Surrogate-model predictions

At the surrogate HSE level, the N-C pair (N$_{i}$–C$_{As}$) in zinc blende aluminum arsenide (remark: shallow levels aren't counted) shows a (0/-) level's depth below the conduction band minimum of 0.99 eV.
According to estimated HSE, the H-Si pair (H$_{i}$–Si$_{La}$) in A-lanthanum oxide (remark: shallow levels aren't counted) has a (0/2-) level's depth below the conduction band minimum of 0.4 eV.
According to estimated HSE, As on Hf's site next to Sr on Hf's site in monoclinic HfO2 [P21/c] (remark: shallow levels aren't counted) has a (3-/5-) level's depth below the conduction band minimum of 0.39 eV.